Neural-network predictions (not calculations)

With ML-r²SCAN with hybrid band edges, we obtain for an a-Hf₀.₇Lu₀.₃O₁.₈₅/Ga₂AsSb gate stack (remark: a learned potential made the glass; this method failed a lab check) an electron barrier of 2.6 eV. With ML-r²SCAN with hybrid band edges, we obtain for amorphous As0.8Y0.2O2.3 on 3C-SiC (remark: a learned potential made the glass; this method failed a lab check) an electron barrier of 1.2 eV. Calculations on amorphous SmPO4 on SiGe3 with ML-r²SCAN with hybrid band edges (remark: a learned potential made the glass; this method failed a lab check; 4f levels left out) yield an electron barrier of 3.6 eV. Calculations on amorphous Sr0.8Hf0.2O1.2 on Si with ML-r²SCAN with hybrid band edges (remark: a learned potential made the glass; this method failed a lab check) yield an electron barrier of 1.1 eV. Calculations on an a-Al₀.₇Nd₀.₃O₁.₅/InP gate stack with ML-r²SCAN with hybrid band edges (remark: a learned potential made the glass; this method failed a lab check; 4f levels left out) yield an electron barrier of 2.8 eV. Calculations on an a-Sn₀.₈Sc₀.₂O₁.₉/InGaAs₂ gate stack with ML-r²SCAN with hybrid band edges (remark: a learned potential made the glass; this method failed a lab check) yield an electron barrier of 0.1 eV. With ML-r²SCAN with hybrid band edges, we obtain for amorphous Nb0.7Sr0.3O2.05 on 4H-SiC (remark: a learned potential made the glass; this method failed a lab check) an electron barrier of -0.2 eV. Calculations on an a-Si₀.₆Sr₀.₄O₀.₉₇N₀.₄₂/InAs gate stack with ML-r²SCAN with hybrid band edges (remark: a learned potential made the glass; this method failed a lab check) yield an electron barrier of 3.6 eV. With ML-r²SCAN with hybrid band edges, we obtain for amorphous Sc0.7Si0.3O1.2N0.3 on 4H-SiC (remark: a learned potential made the glass; this method failed a lab check) an electron barrier of 1.0 eV. Calculations on an a-Ti₀.₉Ta₀.₁O₂.₀₅/InP gate stack with ML-r²SCAN with hybrid band edges (remark: a learned potential made the glass; this method failed a lab check) yield an electron barrier of 1.3 eV. With ML-r²SCAN with hybrid band edges, we obtain for amorphous Ta0.9Y0.1O2.4 on 4H-SiC (remark: a learned potential made the glass; this method failed a lab check) an electron barrier of 0.3 eV. With ML-r²SCAN with hybrid band edges, we obtain for an a-Ge₀.₆Ta₀.₄O₂.₂/4H-SiC gate stack (remark: a learned potential made the glass; this method failed a lab check) an electron barrier of 0.7 eV.